Calculated results with some random noise added

monoclinic HfO2, single Ta atom replacing Hf next to one N atom in an interstitial position; approximate HSE06 (remark: Ta_Hf–N_i can rearrange into a lower defect; N_i can rearrange into a lower defect); equilibrium binding energy at mid-gap 0.52 eV